Within ML-r²SCAN, a-HfSiO4 covered by crystalline ReC, with 7 interfacial O atoms per nm² (remark: a learned potential made the glass; this method failed a lab check) is found to have an EWF of 4.99 eV.